ML estimates for known or invented materials (not first-principles results).

## Si0.15625Ge0.78125Sn0.0625/Si0.59375Ge0.40625 on Si(001)
ML-HSE06 + SOC results
remark: this method failed a lab check
hole barrier from the first layer into the second layer: 0.60 eV

## interface of Zn0.1875Mg0.8125Se with AlAs on a (001) GaAs substrate
ML-HSE06 + SOC results
remark: this method failed a lab check
hole barrier from the first layer into the second layer: -1.18 eV

## Al0.875Ga0.125P0.8125Sb0.1875/AlAs0.3125P0.6875 on GaAs(001)
ML-HSE06 + SOC results
remark: this method failed a lab check
hole barrier from the first layer into the second layer: 0.38 eV

## interface of Ge with In0.6875Ga0.3125P on a (001) Si0.75Ge0.25 substrate
ML-HSE06 + SOC results
remark: this method failed a lab check
hole barrier from the first layer into the second layer: 0.92 eV

## interface of GaSb with InP0.6875Sb0.3125 on a (110) InP substrate
ML-HSE06 + SOC results
remark: this method failed a lab check
hole barrier from the first layer into the second layer: 0.54 eV

## interface of In0.125Ga0.875As with In0.125Al0.875P on a (110) CdSe substrate
ML-HSE06 + SOC results
remark: this method failed a lab check
hole barrier from the first layer into the second layer: 0.64 eV

## interface of GaAs0.875P0.125 with Al0.0625Ga0.9375As on a (001) GaAs substrate
ML-HSE06 + SOC results
remark: this method failed a lab check
hole barrier from the first layer into the second layer: -0.01 eV

## interface of In0.125Ga0.875As0.125Sb0.875 with GaAs0.75Sb0.25 on a (001) InAs substrate
ML-HSE06 + SOC results
remark: this method failed a lab check
hole barrier from the first layer into the second layer: 0.11 eV